Rough figures, taken from calculations and perturbed at random

1. 4H-SiC in P63mc, Ge on Si's site next to a vacancy of Si: approximate HSE06 (remark: Ge_Si–v_Si(0) can rearrange into a lower defect; Ge_Si–v_Si can rearrange into a lower defect) CBM-referenced depth of ε(0/-1) 2.09 eV
2. zinc-blende GaAs, S_As-V_Ga complex: approximate HSE06 transition level below conduction band (-1/-2) 0.82 eV
3. wurtzite AlN, Ti replacing an Al atom next to an Y_Al substitution: approximate HSE06 transition level below conduction band (0/-1) 0.49 eV
4. wurtzite GaN in P63mc, nearest-neighbour pair of Al on the Ga sublattice and a single C atom replacing Ga: approximate HSE06 energy of the +2/+1 transition below the conduction band bottom 3.35 eV
5. beta-Ga2O3 in C2/m, vacant Ga site: approximate HSE06 (remark: v_Ga(+2) can rearrange into a lower defect; the host may rearrange around v_Ga(+2); v_Ga(+1) can rearrange into a lower defect; the host may rearrange around v_Ga(+1); v_Ga can rearrange into a lower defect) transition level below conduction band (+2/+1) 3.61 eV
6. CuAu-I ordered InGaAs2 in P-4m2, Ga vacancy, an ordered alloy: approximate HSE06 (remark: v_Ga can rearrange into a lower defect) E_C − ε(-2/-3) 0.03 eV
7. m-HfO2, complex of S substituting for O and a F_i interstitial: approximate HSE06 (remark: S_O–F_i(+6) can rearrange into a lower defect; S_O–F_i(+6) may not be converged; S_O–F_i(+5) can rearrange into a lower defect; the host may rearrange around S_O–F_i(+5); S_O–F_i(+5) may not be converged; S_O–F_i can rearrange into a lower defect) charge transition level (+6/+5) below the conduction band minimum 5.07 eV
8. bixbyite Y2O3, Si substituting for Y next to one Zr atom in place of a host Y atom: approximate HSE06 CBM-referenced depth of ε(0/-1) 0.52 eV
9. HfZrO4 in Pc, Ta on Hf's site next to a vacancy of O, an ordered alloy: approximate HSE06 charge transition level (-1/-2) below the conduction band minimum 0.1 eV
10. quartz (SiO2) in P3221, As on Si's site next to Sn on Si's site: approximate HSE06 (remark: the host may rearrange around As_Si–Sn_Si(-1)) +1/-1 transition level relative to the CBM (downward) 3.37 eV